Task: estimate the ML-DFT-r2SCAN result for triclinic Hf11In2Re6PdN28 (P-1, No. 2).
Answer: estimated least direct gap 0.70 eV

Task: estimate the ML-DFT-HSE06 result for monoclinic CsRbNa2Zn2Cl8 (P2/m, No. 10).
Answer: estimated least direct gap 5.83 eV

Q: What does ML-DFT-r2SCAN give for Rb2Li2ZnIn2As4 (Pccm)?
A: The estimated least direct gap is 0.89 eV.

Task: estimate the ML-r2SCAN+U result for hexagonal Ba5CaTi2O9 (P-62c, No. 190).
Answer: estimated least direct gap 0.81 eV

Q: What does ML-r2SCAN+rVV10 give for orthorhombic AuBiS3 (Pbcm, No. 57)?
A: The estimated least direct gap is 0.99 eV.

Task: estimate the ML-DFT-HSE06 result for rhombohedral Cd4MnFe4Al6S20 (R-3m, No. 166).
Answer: estimated least direct gap 1.62 eV

Task: estimate the ML-DFT-HSE06 result for cubic Ra2RhTaO6 (Fm-3m, No. 225).
Answer: estimated least direct gap 3.18 eV

Task: estimate the ML-DFT-r2SCAN result for cubic K2CrSiN4 (F-43m, No. 216).
Answer: estimated least direct gap 1.34 eV

Task: estimate the ML-r2SCAN+rVV10 result for monoclinic BiN2F3 (P21/m, No. 11).
Answer: estimated least direct gap 5.53 eV

Q: What does ML-DFT-HSE06 give for orthorhombic MnPuO4 (Pnc2, No. 30)?
A: The estimated least direct gap is 1.54 eV.

Task: estimate the ML-DFT-HSE06 result for orthorhombic BaSrZnSbAs (Cmc21, No. 36).
Answer: estimated least direct gap 0.93 eV

Task: estimate the ML-DFT-HSE06 result for orthorhombic AgReO4 (Pbcn, No. 60).
Answer: estimated least direct gap 3.64 eV

Task: estimate the ML-r2SCAN+rVV10 result for triclinic Cs3Mg2Ta2Ni3Te2S8 (P1, No. 1).
Answer: estimated least direct gap 0.49 eV

Task: estimate the ML-DFT-HSE06 result for rhombohedral Pr4Ti3O12 (R-3, No. 148) (remark: 4f levels left out).
Answer: estimated least direct gap 4.62 eV

Task: estimate the ML-DFT-r2SCAN result for Sr7In2Ga2As3H3 (P3m1).
Answer: estimated least direct gap 0.65 eV

Q: What does ML-r2SCAN+rVV10 give for monoclinic BaGeCl4 (C2, No. 5)?
A: The estimated least direct gap is 3.73 eV.

Q: What does ML-DFT-HSE06 give for triclinic Au20H24F6N6O2Si (P-1, No. 2)?
A: The estimated least direct gap is 1.34 eV.

Task: estimate the ML-DFT-HSE06 result for ScF3 (P-31c).
Answer: estimated least direct gap 9.10 eV

Q: What does ML-DFT-HSE06 give for W4Se4SO3 (P-1)?
A: The estimated least direct gap is 1.35 eV.

Task: estimate the ML-DFT-HSE06 result for Ca3Hf2H5N5 (Pnma).
Answer: estimated least direct gap 2.84 eV

Task: estimate the ML-HSE06+D3 result for SnAs2S7 (C2).
Answer: estimated least direct gap 2.45 eV

Task: estimate the ML-DFT-HSE06 result for EuPbBr4 (C2).
Answer: estimated least direct gap 2.64 eV

Q: What does ML-r2SCAN+U give for NiMnGe2O6 (R-3)?
A: The estimated least direct gap is 2.81 eV.

Task: estimate the ML-DFT-HSE06 result for Cs3K3RaBr8 (R-3m).
Answer: estimated least direct gap 5.46 eV

Q: What does ML-DFT-HSE06 give for CsAl3As2Te2 (P42/mmc)?
A: The estimated least direct gap is 1.71 eV.

Task: estimate the ML-DFT-HSE06 result for monoclinic NaTl2InBr6 (P21/c, No. 14).
Answer: estimated least direct gap 3.52 eV

Task: estimate the ML-DFT-HSE06 result for monoclinic Cd(NH3)2Br2 (C2/m, No. 12).
Answer: estimated least direct gap 4.61 eV

Q: What does ML-DFT-r2SCAN give for tetragonal KClO4 (I41/amd, No. 141)?
A: The estimated least direct gap is 6.70 eV.

Q: What does ML-DFT-HSE06 give for rhombohedral Tl2Cd3Br8 (R-3m, No. 166)?
A: The estimated least direct gap is 3.85 eV.

Q: What does ML-DFT-HSE06 give for N9Ga5 (R32)?
A: The estimated least direct gap is 2.90 eV.

Q: What does ML-DFT-HSE06 give for orthorhombic Ra4YTa2InO12 (Fmm2, No. 42)?
A: The estimated least direct gap is 5.12 eV.

Q: What does ML-HSEsol give for Rh2Ge3Te3 (R-3)?
A: The estimated least direct gap is 0.92 eV.